Formula, Method, Remark, Young's modulus [GPa]
glassy Bi29.3Si7.3Ga1.9O61.5, ML-r2SCAN+rVV10, a learned potential made the glass, 49.1